cubic ThN(100) deposited on rhombohedral KHoS2(10-14) was studied in ML-r²SCAN+rVV10 (remark: this method failed a lab check), where its work of separation equals 0.88 J/m². rhombohedral Ga2O3(01-12) deposited on orthorhombic NiSi(001) was studied in ML-r²SCAN+rVV10 (remark: this method failed a lab check), where its work of separation equals 2.18 J/m². Within ML-r²SCAN+rVV10, P63mc AlN(11-20) on C2/m SrBi2O4(100) (remark: this method failed a lab check) is found to have a work of separation of 0.91 J/m². rhombohedral AlF3(10-14) deposited on tetragonal Ba2CaWO6(001) was studied in ML-r²SCAN+rVV10 (remark: this method failed a lab check), where its work of separation equals 1.45 J/m². cubic V(100) deposited on orthorhombic Ca2SnO4(010) was studied in ML-r²SCAN+rVV10 (remark: this method failed a lab check), where its work of separation equals 3.69 J/m². cubic Fe3Si(111) deposited on cubic RuAl(100) was studied in ML-r²SCAN+rVV10 (remark: this method failed a lab check), where its work of separation equals 6.14 J/m². Within ML-r²SCAN+rVV10, orthorhombic Cr3C2(001) deposited on tetragonal Nb5Ge3(100) (remark: this method failed a lab check) is found to have a work of separation of 3.97 J/m². cubic ScPdSb(100) deposited on orthorhombic Ag2BaSnSe4(010) was studied in ML-r²SCAN+rVV10 (remark: this method failed a lab check), where its work of separation equals 1.07 J/m². Within ML-r²SCAN+rVV10, rhombohedral Sb2Te2Se(0001) deposited on GaSe(0001) (P63/mmc) (remark: this method failed a lab check) is found to have a work of separation of 0.24 J/m². Within ML-r²SCAN+rVV10, cubic PtIn2(111) deposited on cubic La2Zr2O7(110) (remark: this method failed a lab check) is found to have a work of separation of 0.63 J/m². Fm-3m Ag(110) on P2/c GdTaO4(010) was studied in ML-r²SCAN+rVV10 (remark: this method failed a lab check), where its work of separation equals 0.61 J/m². I-4 ZnGa2Te4(100) on Fd-3m Si(100), fit 3 was studied in ML-r²SCAN+rVV10 (remark: this method failed a lab check), where its work of separation equals 1.18 J/m². TiO2(101) (I41/amd) deposited on tetragonal AlGaAs2(112) [zincblende (110)], fit 3 was studied in ML-r²SCAN+rVV10 (remark: this method failed a lab check), where its work of separation equals 0.79 J/m². cubic Pt(100) deposited on hexagonal CaAgP(10-10) was studied in ML-r²SCAN+rVV10 (remark: this method failed a lab check), where its work of separation equals 3.42 J/m². I4/mmm WSi2(001) on P42/mnm GeO2(100) was studied in ML-r²SCAN+rVV10 (remark: this method failed a lab check), where its work of separation equals 2.08 J/m². tetragonal Ag2ZnSnS4(001) deposited on monoclinic CoGe(001) was studied in ML-r²SCAN+rVV10 (remark: this method failed a lab check), where its work of separation equals 1.99 J/m². Within ML-r²SCAN+rVV10, Pna21 ZnCl2(010) on Fm-3m TiN(100) (remark: this method failed a lab check) is found to have a work of separation of 0.80 J/m². Within ML-r²SCAN+rVV10, hexagonal InGaO3(0001) deposited on cubic Li2Se(111) (remark: this method failed a lab check) is found to have a work of separation of 0.68 J/m². P63/mmc Pr(0001) on Pm-3m YbHg(110), fit 2 was studied in ML-r²SCAN+rVV10 (remark: this method failed a lab check), where its work of separation equals 1.84 J/m². Within ML-r²SCAN+rVV10, tetragonal InGaSb2(100) [zincblende (110)] deposited on hexagonal NbSe2(0001) (remark: this method failed a lab check) is found to have a work of separation of 0.43 J/m². Within ML-r²SCAN+rVV10, tetragonal TiAl3(001) deposited on rhombohedral KTbS2(10-11) (remark: this method failed a lab check) is found to have a work of separation of 0.83 J/m². P42/mnm SnO2(100) on P-3m1 SrMg2As2(0001) was studied in ML-r²SCAN+rVV10 (remark: this method failed a lab check), where its work of separation equals 1.13 J/m². Fddd InOF(011) on I41/amd YVO4(100) was studied in ML-r²SCAN+rVV10 (remark: this method failed a lab check), where its work of separation equals 1.16 J/m². Pm-3n Nb3Te(111) on Cmcm YGe3(001) was studied in ML-r²SCAN+rVV10 (remark: this method failed a lab check), where its work of separation equals 3.20 J/m².